crystal  functional  remark  Schottky barrier to the conduction band [eV]
P-3m1 ZrTe2(0001) on Pmc21 AlGaN2(010) [wurtzite (10-10)]  ML-r2SCAN+rVV10 with HSE06 band edges  this method failed a lab check  2.7
ditungsten boride (001)/zinc orthostannate (001) [spinel (100)]  ML-r2SCAN+rVV10 with HSE06 band edges  this method failed a lab check  -0.1
Co2FeAl(110)/InGaAs2(100) [zincblende (110)]  ML-r2SCAN+rVV10 with HSE06 band edges  this method failed a lab check  -0.2
magnesium diboride (0001)/magnesium aluminate (110)  ML-r2SCAN+rVV10 with HSE06 band edges  this method failed a lab check  3.1